Estimates, from a fitted model

For the model, Y4ZnCl6 gets an ML-estimated average atomic volume of 26.3 Å³.
Keep in mind that the ML-estimated volume per atom of the chromium rhenium nitride Cr₃Re₂N is 11.48 Å³.
This thesis concerns KScTe₂O₆, which has an ML-estimated volume per atom of 16.3 Å³/atom.
K3Cr2F9's ML-estimated atomic volume is 14.65 Å³.